Task: estimate the ML-r2SCAN and r2SCAN+rVV10 result for orthorhombic InYBa₂Se₅ (Cmc2₁, orthorhombic).
Answer: static relative permittivity 13.3

Task: estimate the ML-r2SCAN result for trigonal MgRaPH (P3m1, trigonal).
Answer: static relative permittivity 13.5

Task: estimate the ML-r2SCAN result for orthorhombic Ba₂Te₃O₈ (Pnc2, orthorhombic).
Answer: static relative permittivity 15.2

Q: What does ML-r2SCAN give for InO (Fm-3m)?
A: The static relative permittivity is 12.0.

Task: estimate the ML-PBEsol+U result for FeTi2TaO8 (P21/m).
Answer: static relative permittivity 47.8

Q: What does ML-r2SCAN0 give for cubic Bi₂Si₂O₇ (Fd3̄m, cubic)?
A: The static relative permittivity is 43.6.

Task: estimate the ML-r2SCAN result for orthorhombic Ca₂B₂O₅ (Ima2, orthorhombic).
Answer: static relative permittivity 8.9

Task: estimate the ML-r2SCANh result for Cd2Ge3Bi4O14 (Pbcn).
Answer: static relative permittivity 22.0

Task: estimate the ML-r2SCAN+U and HSE06 result for Ca2CoWO6 (P-1).
Answer: static relative permittivity 20.4

Task: estimate the ML-r2SCAN and HSE06 result for orthorhombic ReTb₃O₇ (Amm2, orthorhombic).
Answer: static relative permittivity 20.6

Task: estimate the ML-r2SCAN and r2SCAN+rVV10 result for NiGe2F6 (C2/c).
Answer: static relative permittivity 7.3

Q: What does ML-r2SCAN give for Sr2AgC3O6 (I213)?
A: The static relative permittivity is 8.2.

Task: estimate the ML-r2SCAN result for orthorhombic WMgYLiN₄ (Pna2₁, orthorhombic).
Answer: static relative permittivity 10.8

Q: What does ML-r2SCAN and HSE06 give for Lu3Hf2F14 (P-1)?
A: The static relative permittivity is 8.4.

Q: What does ML-r2SCAN give for orthorhombic VGaO₄ (Cmcm, orthorhombic)?
A: The static relative permittivity is 10.2.

Q: What does ML-r2SCAN give for tetragonal Ga₂AuCuS₄ (I4̄, tetragonal)?
A: The static relative permittivity is 11.9.

Q: What does ML-r2SCAN+U and HSE06 give for ZnNpO3 (P-1)?
A: The static relative permittivity is 17.8.

Q: What does ML-r2SCAN give for rhombohedral TmDyNa₂O₄ (R3̄m, rhombohedral)?
A: The static relative permittivity is 14.0.

Q: What does ML-r2SCAN and r2SCAN+rVV10 give for monoclinic C₈H₁₆Ni₂N₈Zn (C2/m, monoclinic)?
A: The static relative permittivity is 3.80.

Q: What does ML-r2SCAN and r2SCAN+rVV10 give for tetragonal CdMg₃Ca₆Ge₂Te₁₂ (I4̄, tetragonal)?
A: The static relative permittivity is 24.2.

Q: What does ML-r2SCAN give for tetragonal PtCs₂H₄ (P4₂/mnm, tetragonal)?
A: The static relative permittivity is 5.89.

Q: What does ML-r2SCANh give for Sr9Eu6Sn5O20 (R-3m)?
A: The static relative permittivity is 16.4.

Task: estimate the ML-r2SCAN and r2SCAN+rVV10 result for monoclinic TbAgTeS (Cc, monoclinic).
Answer: static relative permittivity 15.9

Q: What does ML-r2SCAN and r2SCAN+rVV10 give for triclinic C₄H₁₀Cl₂NOP (P1̄, triclinic)?
A: The static relative permittivity is 3.72.